Neural-network predictions for materials that may not exist (not first-principles results).

Calculations on Sr in dilute solid solution in fcc silver with ML-DFT-r2SCAN yield a heat of solution from its element of 0.2 eV.